Estimates for ideal, clean interfaces

Compound  Functional  Remark  Work of separation [J/m²]
LiGa (111) [Fd-3m]/RbNdS2 (10-11) [R-3m] interface  ML-estimated r2SCAN+rVV10  this method failed a lab check: work of separation  0.57
ErMg (110) [Pm-3m]/Co2B (101) [I4/mcm] interface  ML-estimated r2SCAN+rVV10  -  3.57